Task: estimate the ML-r2SCAN result for LaCo2Si2 in P4/nmm.
Answer: bulk resistivity at room temperature 69 μΩ cm